These calculated values have been blurred a little, so none is exact

1. wurtzite GaN (P63mc), P occupying one N site with the Mg_Ga substitutional defect as its nearest neighbour: approximate HSE06 (remark: Mg_Ga–P_N can rearrange into a lower defect) 0/-1 level below the conduction band minimum 2.6 eV